Estimates from a network trained on simulations for possibly hypothetical materials (not first-principles results).

We ran ML-r²SCAN+U on Zn2HfO4 (C2/m, no. 12) and found that its vibrational free energy at 100 K is 59.2 meV/atom.